{"formula": "crystalline W3HfN4/a-SiO2", "xc": "ML-r2SCAN meta-GGA", "remark": "a learned potential made the glass", "work per unit area to separate the interface without relaxation [J m⁻²]": 0.7}
{"formula": "W3Pt/a-ZrO2", "xc": "ML-r2SCAN meta-GGA", "remark": "a learned potential made the glass", "work per unit area to separate the interface without relaxation [J m⁻²]": 3.0}
{"formula": "MoAu on amorphous SiO2", "xc": "ML-r2SCAN meta-GGA", "remark": "a learned potential made the glass", "work per unit area to separate the interface without relaxation [J m⁻²]": 0.2}
{"formula": "crystalline YZr/a-ZrO2, interfacial oxygen 4.5 nm⁻²", "xc": "ML-r2SCAN meta-GGA", "remark": "a learned potential made the glass", "work per unit area to separate the interface without relaxation [J m⁻²]": 4.3}
{"formula": "crystalline Pt3Ir/a-SiO2", "xc": "ML-r2SCAN meta-GGA", "remark": "a learned potential made the glass", "work per unit area to separate the interface without relaxation [J m⁻²]": 0.5}
{"formula": "crystalline MoGaC2/a-ZrO2", "xc": "ML-r2SCAN meta-GGA", "remark": "a learned potential made the glass", "work per unit area to separate the interface without relaxation [J m⁻²]": 1.8}
{"formula": "AlMg/a-HfO2, interfacial oxygen 2 nm⁻²", "xc": "ML-r2SCAN meta-GGA", "remark": "a learned potential made the glass", "work per unit area to separate the interface without relaxation [J m⁻²]": 2.7}
{"formula": "MgIr on amorphous HfO2", "xc": "ML-r2SCAN meta-GGA", "remark": "a learned potential made the glass", "work per unit area to separate the interface without relaxation [J m⁻²]": 2.7}